At the ML-r²SCAN+rVV10 level, CsK₂FeAs₂ (Ibam, orthorhombic) shows an electron effective mass of 3.8 m_0.
At the ML-r2SCAN level, a neutral vacancy on the Sn sublattice (V_{Sn}) in Ba₂Sn₃O₈ (R3̄m, rhombohedral) (Sn-rich growth conditions) shows an E_f of 9.77 eV.
According to ML-r²SCAN+rVV10, CuCd₂AlTe₄ (P6̄c2, hexagonal) has a G-modulus of 16.5 GPa.
According to ML-r2SCAN, Hf₂Au₆Ga (C2/m, monoclinic) has an ω_p of 3.85 eV.
According to ML-r2SCAN, CaSb₂F₈ (P1, triclinic) (remark: without LO-TO splitting) has a maximum zone-center phonon frequency (no LO-TO splitting) of 568 cm⁻¹.
At the ML-r²SCAN+rVV10 level, the (001) face of CdZnBeSe₃ (C222₁, orthorhombic) shows a valence band maximum below the vacuum level of 6.01 eV.
According to ML-r²SCAN+U, the (112̄3) face of CrScF₆ (R3̄, rhombohedral) has a surface energy σ of 0.99 J/m^2.
At the ML-r²SCAN with HSE06 band edges level, a vacancy on the B sublattice (V_{B}) in B₂MgPtO₆ (P2₁/c, monoclinic) (at the allowed chemical potentials that minimize its formation energy) (remark: further charges may be stable) shows a defect formation energy at mid-gap of 4.25 eV.
At the ML-r2SCAN level, a-SiO₂/a-HfO₂ (oxide layer: 75% Ac + 25% Nb) (remark: a learned potential made the glass; this method failed a lab check; the HfO2 is largely crystalline) shows a change in threshold voltage of -0.502 V.
According to an ML model of a learned potential, amorphous Se₆₄As₂₄S₁₂ has a ρ of 3.95 g/cm3.
At the ML-r2SCAN level, a neutral vacancy on the O sublattice (V_{O}) in ScAlSiO₅ (P2₁/c, monoclinic) (O-rich growth conditions) shows an E_f of 6.14 eV.
At the ML-r2SCAN level, the (112̄0) face of Nb₂VC₂ (R3̄, rhombohedral) shows a surface energy σ of 2.74 J/m^2.